Approximate values: calculated results with some random noise added.

The approximate PBE0 data give the charge-state transition level (0/-) referenced to the VBM for a pair made of a C substitutional on O and a C substitutional on O in alpha-quartz silica as 6.65 eV.
The approximate hybrid DFT (HSE06) migration barrier for 3D percolation for Ru hopping between interstitial positions in bixbyite scandium oxide (1+ charge state, unpaired electrons: 1) is about 2.0 eV.
Here the E_bind (> 0 is attractive) for neutral defects for a pair made of a Be substitutional on Si and a vanadium substitutional on Si in 4H-silicon carbide is given by approximate hybrid DFT (HSE06) as 1.5 eV.
Checked the approximate PBE0 charge-state transition level (0/2-) referenced to the VBM for F on O's site next to interstitial H in HfO2 (Pca21) and got 5.41 eV.
Entry for orthorhombic LaOS(110) with a trigonal GeO2(10-10) overlayer: approximate r2SCAN+rVV10 work of separation = 1.39 J m-2.
Density functional theory with approximate hybrid DFT (HSE06) puts the metastable charge-state transition level (3-/4-) under the CBM for Si on Hf's site next to a vacancy of Zr in HfZrO4 (Pc, an ordered alloy) (remark: Si_Hf–v_Zr(-4) may not be converged; Si_Hf–v_Zr can rearrange into a lower defect) at 4.51 eV.
Approximate r2SCAN (Ansatz, on VASP's structure) | a-Ni0.50Ge0.50/Ge contact sample #3 with Ge-site Se in the film (site #2, neighbors 2 × Ni, 3 × Ge) | energy change on segregation from the bulk | -1.7 eV
Within the approximate DFT (r2SCAN) approximation, the E_bind (> 0 is attractive) for V(Hf) (q = -4) + V(O) (q = -2) -> (V(Hf)-V(O)) (q = -6) for a vacancy of Hf next to a vacancy of O in HfO2 (Pca21) (remark: v_Hf–v_O(-6) may not be converged; v_Hf(-4) may not be converged; v_Hf can rearrange into a lower defect) takes the value about -0.37 eV.
Next is a pair made of an In substitutional on Ga and a Zn substitutional on Ga in gallium arsenide (GaAs), where approximate hybrid DFT (HSE06) puts the E_bind (> 0 is attractive) for neutral defects at about 0.24 eV.
Going by approximate DFT (r2SCAN), the ΔE (substituting for Si in bulk Si0.25Ge0.75, relative to the main interface site) for P_Ge or P_Si at the Ge/Si0.25Ge0.75(001) heterointerface (1.59×10¹⁴ per cm²) (remark: the alloy is an ordered stand-in) should be about 0.1 eV.
Going by approximate DFT (r2SCAN), the energy of the highest-lying transition state in which the impurity atom moves for Pt migration by the vacancy mechanism in Au (Fm-3m, fcc, on Au's site, paired with a vacancy of Au) should be 1.4 eV.
The approximate hybrid DFT (HSE06) charge-state transition level (2+/+) under the CBM for a pair made of a N substitutional on O and a La vacancy in A-type lanthanum oxide is 3.04 eV.
At the approximate hybrid DFT (HSE06) level, the E_bind (> 0 is attractive) for neutral defects for a pair made of a Sr substitutional on La and an O vacancy in hexagonal lanthanum oxide is about 4.08 eV.
Entry for a-Ti0.50Ge0.50/Ge contact sample #1 with Ge-site P in the film (site #6, neighbors 7 × Ti, 1 × Ge): approximate r2SCAN (VASP, relaxed) energy change on segregation from the bulk = -1.83 eV.
The predicted charge-state transition level (0/2-) referenced to the VBM for a pair made of a Ga substitutional on Si and F at an interstitial site in 4H-silicon carbide, using approximate DFT (r2SCAN), is 0.32 eV.
The entry for the GaAs/Ge(110) heterojunction with Sn replacing an interfacial Ge atom (1.46×10¹⁴ per cm²) records the approximate hybrid DFT (HSE06) energy of segregation from the germanium interior to the interface as -0.07 eV.
Entry for the GaAs0.1875Sb0.8125/In0.625Al0.375As0.75Sb0.25 heterojunction on a (001) GaSb substrate: approximate HSE06 + spin-orbit coupling valence band offset (GaAs0.1875Sb0.8125 relative to In0.625Al0.375As0.75Sb0.25) = 0.50 eV.
